Values estimated by a neural network:

According to ML-r2SCAN meta-GGA, Sr2Mo3Se8 (R-3m) has a bulk over shear modulus of 2.7.
According to ML-r²SCAN+rVV10, C10H22O4SeCa2 (P-1) has a bulk over shear modulus of 2.0.
According to ML-r2SCAN meta-GGA, LaGa₂Au₄ (I4/mmm) has a bulk over shear modulus of 4.4.
According to ML-r2SCAN meta-GGA, Mg₂HfGa₅ (I4mm) has a bulk over shear modulus of 2.1.
According to ML-r²SCAN+rVV10, La4N4Br5 (C2/m) has a bulk over shear modulus of 1.9.
At the ML-r2SCAN meta-GGA level, Ti₃Ru₂Cu (Cmmm) shows a bulk over shear modulus of 2.4.
According to ML-r2SCAN meta-GGA, Ca₄Zn₃Ga (R3̄m) has a bulk over shear modulus of 1.5.
At the ML-r2SCAN meta-GGA level, MgGaZr (I4mm) shows a bulk over shear modulus of 1.5.
According to ML-r2SCAN meta-GGA, Al₂CuAu₄ (I4/mmm) has a bulk over shear modulus of 4.0.
At the ML-r2SCAN meta-GGA level, Ba2Rh4Ga3Sn (P-4m2) shows a bulk over shear modulus of 3.0.
At the ML-r²SCAN+rVV10 level, Ca₆Bi₂AsSb (P2₁/c) shows a bulk over shear modulus of 2.1.
At the ML-r2SCAN meta-GGA level, Ba₃Al₃TaSi₂O₁₄ (P321) shows a bulk over shear modulus of 2.0.
At the ML-r2SCAN meta-GGA level, Ag₂HfSe₃ (P1) shows a bulk over shear modulus of 2.9.
At the ML-r2SCAN meta-GGA level, In₃Mg₃Pt₂ (R3m) shows a bulk over shear modulus of 3.0.
According to ML-r²SCAN+rVV10, YCI (C2/m) has a bulk over shear modulus of 1.8.
At the ML-r2SCAN meta-GGA level, Ti₅C₄O (I4/m) shows a bulk over shear modulus of 1.3.
At the ML-r2SCAN meta-GGA level, BaGe (Cmcm) shows a bulk over shear modulus of 1.6.
According to ML-r2SCAN meta-GGA, La₁₁MgV₁₂GeAs₂O₄₄ (P4̄) has a bulk over shear modulus of 2.5.
At the ML-r2SCAN meta-GGA level, Co₂AlB₂ (C2/m) shows a bulk over shear modulus of 1.9.
According to ML-r2SCAN meta-GGA, Th₃Sc₄Co₃Sb₇P (P6₃/mmc) has a bulk over shear modulus of 1.7.
At the ML-r2SCAN meta-GGA level, K₃ScNb₂O₈ (P3̄m1) shows a bulk over shear modulus of 1.8.
At the ML-r2SCAN meta-GGA level, Mn₂Ni₃Ga (P3̄m1) shows a bulk over shear modulus of 2.8.
At the ML-r2SCAN meta-GGA level, Ba₂Zn₅P (I4mm) shows a bulk over shear modulus of 2.1.
According to ML-r²SCAN+U, Bi₂V₃(PO₄)₆ (P1) has a bulk over shear modulus of 1.6.
According to ML-r2SCAN meta-GGA, Ge₂MgZn₂ (C2/c) has a bulk over shear modulus of 2.4.
At the ML-r2SCAN meta-GGA level, Sc₆Co₂Ru (Immm) shows a bulk over shear modulus of 2.6.
According to ML-r2SCAN meta-GGA, Y₂(ZrN₂)₃ (C2/m) has a bulk over shear modulus of 1.5.
According to ML-r2SCAN meta-GGA, Sc₆PdSi₅ (Cmmm) has a bulk over shear modulus of 2.1.
At the ML-r2SCAN meta-GGA level, RbBaY₃ScCu₃Te₉ (P4̄) shows a bulk over shear modulus of 1.9.
At the ML-r2SCAN meta-GGA level, Rb₂Zn(N₃)₄ (Pca2₁) shows a bulk over shear modulus of 2.2.
According to ML-r2SCAN meta-GGA, ZrScIn₂Pd₄ (I4̄3d) has a bulk over shear modulus of 3.6.
According to ML-r2SCAN meta-GGA, BaAgGa (P4/nmm) has a bulk over shear modulus of 2.3.